Neural-network predictions for known or invented materials (not first-principles results):

the Ag(100)/WS$_2$ monolayer contact was studied in ML-r2SCAN+rVV10 with HSE06 band edges (remark: this method failed a lab check), where its Schottky barrier height for electrons equals 0.49 eV. Within ML-HSE06, Sr$_3$Cu$_4$Re$_2$Tc$_4$O$_{24}$ (#38) is found to have a predicted bandgap of 0.27 eV.